# Output of a DFT surrogate (not simulated directly)

With ML-r2SCAN+rVV10, we obtain for GaP(110) on top of Sr$_{2}$PdO$_{3}$(001) (remark: this method failed a lab check) a work of separation W$_{sep}$ of 0.4 J/m2.

Calculations on Mo$_{5}$Si$_{3}$(110) on top of MgMoO$_{4}$(110) with ML-r2SCAN+rVV10 (remark: this method failed a lab check) yield a work of separation W$_{sep}$ of 1.2 J/m2.

Calculations on MgS(100) on top of Ho$_{2}$O$_{2}$Se(01-11) with ML-r2SCAN+rVV10 (remark: this method failed a lab check) yield a work of separation W$_{sep}$ of 0.9 J/m2.

With ML-r2SCAN+rVV10, we obtain for CsCl(100) on top of KCl(100) (remark: this method failed a lab check) a work of separation W$_{sep}$ of 0.3 J/m2.

Calculations on Pnnm FeP2(101) on I-42d CuAlSe2(110) with ML-r2SCAN+rVV10 (remark: this method failed a lab check) yield a work of separation W$_{sep}$ of 1.2 J/m2.

With ML-r2SCAN+rVV10, we obtain for Au(110) on top of trigonal GeO$_{2}$(10-10) (remark: this method failed a lab check) a work of separation W$_{sep}$ of 1.5 J/m2.

Calculations on GdInO$_{3}$(10-10) on top of SrNb$_{2}$O$_{6}$(010) with ML-r2SCAN+rVV10 (remark: this method failed a lab check) yield a work of separation W$_{sep}$ of 1.6 J/m2.

With ML-r2SCAN+rVV10, we obtain for GeS(001) on top of TlBiS$_{2}$(01-12) (remark: this method failed a lab check) a work of separation W$_{sep}$ of 0.4 J/m2.

Calculations on triclinic HfZrO$_{4}$(101) [baddeleyite (-101)] on top of Pt(100) with ML-r2SCAN+rVV10 (remark: this method failed a lab check) yield a work of separation W$_{sep}$ of 1.9 J/m2.

With ML-r2SCAN+rVV10, we obtain for C2/m Ni3Sn4(001) on P63/mmc Ru(0001) (remark: this method failed a lab check) a work of separation W$_{sep}$ of 3.3 J/m2.

With ML-r2SCAN+rVV10, we obtain for Ti$_{8}$C$_{5}$(0001) on top of HfS$_{3}$(001) (remark: this method failed a lab check) a work of separation W$_{sep}$ of 3.8 J/m2.

With ML-r2SCAN+rVV10, we obtain for K2PtCl6(111)/LiNbO2(0001) (remark: this method failed a lab check) a work of separation W$_{sep}$ of 1.0 J/m2.

With ML-r2SCAN+rVV10, we obtain for PrCd(111) on top of CaMoO$_{4}$(101), fit 4 (remark: this method failed a lab check) a work of separation W$_{sep}$ of 1.6 J/m2.

With ML-r2SCAN+rVV10, we obtain for I-42d CuBS2(101) on Imma SiB3(010) (remark: this method failed a lab check) a work of separation W$_{sep}$ of 1.9 J/m2.

Calculations on Pm-3m Ni3Si(111) on Pnma GaO2H(100) with ML-r2SCAN+rVV10 (remark: this method failed a lab check) yield a work of separation W$_{sep}$ of 0.8 J/m2.

Calculations on Ti(10-11) on top of SrO$_{2}$(001) with ML-r2SCAN+rVV10 (remark: this method failed a lab check) yield a work of separation W$_{sep}$ of 7.0 J/m2.

With ML-r2SCAN+rVV10, we obtain for BaO(100) on top of NbAs(001) (remark: this method failed a lab check) a work of separation W$_{sep}$ of 1.8 J/m2.

Calculations on Ni(100) on top of Ta$_{3}$N$_{5}$(001) with ML-r2SCAN+rVV10 (remark: this method failed a lab check) yield a work of separation W$_{sep}$ of 2.7 J/m2.

With ML-r2SCAN+rVV10, we obtain for MgCN$_{2}$(01-12) on top of trigonal La$_{2}$O$_{3}$(0001) (remark: this method failed a lab check) a work of separation W$_{sep}$ of 0.9 J/m2.

Calculations on Cu(100) on top of GeSe(100) with ML-r2SCAN+rVV10 (remark: this method failed a lab check) yield a work of separation W$_{sep}$ of 1.3 J/m2.

Calculations on δ-NbN(100) on top of ZnSb(100) with ML-r2SCAN+rVV10 (remark: this method failed a lab check) yield a work of separation W$_{sep}$ of 1.0 J/m2.

Calculations on Pd$_{3}$Sn(100) on top of BaSiN$_{2}$(010) with ML-r2SCAN+rVV10 (remark: this method failed a lab check) yield a work of separation W$_{sep}$ of 1.0 J/m2.

Calculations on LiPb(11-20) on top of ZrS$_{3}$(001) with ML-r2SCAN+rVV10 (remark: this method failed a lab check) yield a work of separation W$_{sep}$ of 0.7 J/m2.

Calculations on Fm-3m ThN(100) on P63/mmc Ru(0001) with ML-r2SCAN+rVV10 (remark: this method failed a lab check) yield a work of separation W$_{sep}$ of 3.3 J/m2.